Machine-learning estimates for possibly hypothetical materials (not calculations)

When HfN on an AlGaN₂(0001̄) substrate is calculated with ML-r2SCAN with HSE06 band edges (remark: this method failed a lab check), the Ec − EF at the interface is 1.91 eV.